amorphous Ta41Ge28La20Si11 oxide; ML-r2SCAN with HSE06's shift (remark: a learned potential made the glass; this method failed a lab check); predicted Tauc optical gap: 5.1 eV
a-ZrO₂ with a PtSc metal gate, with 7 interfacial O atoms per nm²; ML-r²SCAN (remark: a learned potential made the glass; this method failed a lab check); effective work function: 3.9 eV
intermetallic Sc₄IrAg₂Fe in R-3m; ML-r²SCAN; formation energy from the elements: -0.4 eV per atom
Ca₅Ag₁₀Sn₅Se₈S₁₂ in P-42m; ML-r²SCAN; mean κ_lat at 300 K with no phonon–isotope scattering (r2SCAN phonon BTE): 0.4 W m-1 K-1
SiO₂(10-11) [P3₂21] on a Sr₂Si(001) [Pnma] substrate; ML-r2SCAN+rVV10 (remark: this method failed a lab check); work of separation: 2.5 J m⁻²
non-crystalline Zr₀.₆₉Bi₀.₂₆Nb₀.₀₅O₁.₈₉₅; ML-r²SCAN (remark: a learned potential made the glass); static relative permittivity: 25
Mg₅SiAs₂ in R-3m; ML-r²SCAN; ε∞: 10
Ra(O3)Mg in P63/mmc; ML-HSE06 (remark: without LO-TO splitting); highest-frequency Γ mode without LO–TO splitting: 828 1/cm
Na₂ZrTeO₆ in R3; ML-r²SCAN; elastic shear modulus: 51 GPa
strontium vanadium tin selenide Sr₆VSn₉Se₁₇ in P-1, (001)-oriented surface; ML-r²SCAN; surface energy γ: 0.3 J m⁻²
intermetallic Sc₂Rh₃Ga in Cmmm; ML-r²SCAN; elastic shear modulus: 72 GPa
Rb₃Li₃Cd₂HgS₆ in Cc; ML-r2SCAN+rVV10; bulk modulus K: 33 GPa
SiAl₅ in P6/mmm; ML-r²SCAN; bulk modulus K: 90 GPa
La3Eu9Mg2Ag6 in R-3; ML-r²SCAN; ħω_p: 1.5 eV
non-crystalline Si₀.₈Ca₀.₂O₁.₈; ML-r2SCAN with HSE06's shift (remark: a learned potential made the glass; this method failed a lab check); predicted Tauc optical gap: 6.8 eV
intermetallic Sr₃Ag₂ (10-14) surface in R-3; ML-r²SCAN; surface energy γ: 0.5 J m⁻²
V in Im-3m, dilute Y solute; ML-r²SCAN; enthalpy of solution from the pure element: 2.6 eV
amorphous Si35Ge28Se37; ML-r2SCAN with HSE06's shift (remark: a learned potential made the glass; this method failed a lab check); predicted Tauc optical gap: 1.1 eV
intermetallic AgAlSn in Ima2; ML-HSE06; predicted E_gap: 0.0 eV
GaN–a-B₀.₉P₀.₁O₁.₆ interface; ML-r2SCAN with hybrid band edges (remark: a learned potential made the glass; this method failed a lab check); electron tunneling barrier: 4.8 eV
CaY7Sn4Pd12 in P312; ML-r²SCAN; formation energy from the elements: -0.9 eV per atom
Na(111) [Im-3m] on a BiGaO₃(001) [Pcca] substrate; ML-r2SCAN+rVV10 (remark: this method failed a lab check); work of separation: 1.1 J m⁻²
TaSi₂(10-10) [P6₄22] on a MgO(100) [Fm-3m] substrate; ML-r2SCAN+rVV10 (remark: this method failed a lab check); work of separation: 1.2 J m⁻²
Sr₂TiO₄(001)–Pt(001) interface; ML-r2SCAN+rVV10 with HSE06 band edges; φBn: 1.0 eV
intermetallic Zr₄RuRh₃ in I4/mmm; ML-r²SCAN; formation energy from the elements: -0.8 eV per atom
intermetallic Y₃ThRu₆Os₂ in R3m; ML-r²SCAN; predicted E_gap: 0.0 eV
intermetallic Ti₂Mo (001) surface in I4/mmm; ML-RPBE; RPBE adsorption energy of S: -3.4 eV
Pmmn Ag3Sn(001) on P4/nmm BaZrN2(001), fit 2; ML-r2SCAN+rVV10 with HSE06 band edges (remark: this method failed a lab check); φBn: 1.0 eV
MgZrNb₂Tc₃P in Fmmm; ML-r²SCAN; elastic shear modulus: 76 GPa
sodium iron selenide Na₃FeSe₆ in P1; ML-r2SCAN+rVV10; formation energy from the elements: -0.7 eV per atom
C₁₃H₉BrOS in P2₁; ML-r2SCAN+rVV10; effective mass of electrons: 6 m_0
holmium hafnium nitride Ho₂Hf₂N₃ in C2/m; ML-r²SCAN; formation energy from the elements: -1.7 eV per atom